Surrogate-model predictions

Within ML-r2SCAN+rVV10, a Ti(0001) coating on HfO2(110) (polar orthorhombic hafnia structure) (remark: this method failed a lab check: a work of adhesion's change between two substrates) is found to have a work of separation of 2.71 J/m².
Within ML-r2SCAN+rVV10, a CoAl(110) coating on SiO2(111) (α-cristobalite structure) (remark: this method failed a lab check: a work of adhesion's change between two substrates) is found to have a work of separation of 1 J/m².
a film of Pr2O3(110) (Ia-3) on CdS(110) (F-43m) was studied in ML-r2SCAN+rVV10, where its work of separation equals 1.19 J/m².
a film of TiAl(101) (P4/mmm) on SrMg2Sb2(0001) (P-3m1) was studied in ML-r2SCAN+rVV10 (remark: this method failed a lab check: work of separation), where its work of separation equals 1.34 J/m².